{"compound": "CoNbPd(001)", "space_group": "P4/nmm", "method": "ML-RPBE", "ΔE_H (RPBE) [eV]": 0.0}
{"compound": "LiNiBO3", "space_group": "C2/c", "method": "ML-HSE06", "predicted electronic band gap [eV]": 4.6}
{"compound": "YCu₅(0001)", "space_group": "P6/mmm", "method": "ML-r2SCAN", "E_vac − EF [eV]": 4.1}
{"compound": "a-(Y₀.₈La₀.₂)₂O₃", "method": "ML-r2SCAN with HSE06's shift", "remark": "a learned potential made the glass; this method failed a lab check", "predicted Tauc gap [eV]": 5.2}
{"compound": "GdPuH₂I₄", "space_group": "P6̄m2", "method": "ML-r2SCAN+rVV10", "B0 [GPa]": 23}
{"compound": "Fm-3m Al(110) on C2/m AlWO4(20-1)", "method": "ML-r2SCAN+rVV10", "remark": "this method failed a lab check", "separation work [J m-2]": 1.4}
{"compound": "SiGe(110)/Ge(111) heterostructure, coincidence cell 2", "method": "ML-r2SCAN+rVV10 with HSE06 band edges", "valence band offset Ev(film) − Ev(substrate) [eV]": -0.3}
{"compound": "Pt host with Zr solute at T = 600 K", "method": "ML-r2SCAN", "ΔG_seg at grain boundaries [eV]": -0.2}
{"compound": "Cs₅Ta₂As₄IO₁₇", "space_group": "P2/c", "method": "ML-HSE06", "predicted electronic band gap [eV]": 4.3}
{"compound": "ZnAu₂O₄", "space_group": "Fd3̄m", "method": "ML-r2SCAN", "clamped-ion dielectric permittivity ε(∞)": 6.8}
{"compound": "HfFe₂Co₂SiO₁₀", "space_group": "P1", "system": "Mn substituting for Fe (Mn_Fe)", "method": "ML-r2SCAN with HSE06 band edges", "remark": "further charges may be stable", "trap level Et − Ev (0/-) [eV]": 2.4}
{"compound": "KBeAs", "space_group": "C2/m", "method": "ML-r2SCAN+rVV10", "electron band mass [m0]": 0.8}